crystal & symmetry & case & functional & remark & trap level E$_{t}$ − E$_{v}$ (0/-) [eV] \\
\hline
C$_{32}$H$_{28}$F$_{6}$N$_{8}$O$_{4}$Zn & P-1 & S at the F position (SF) & ML-r2SCAN+rVV10 with HSE06 band edges & further charges may be stable & 2.20 \\
Ag$_{2}$InBS$_{4}$ & I-4 & F at the S position (FS) & ML-DD-RSH-CAM & further charges may be stable & 1.96 \\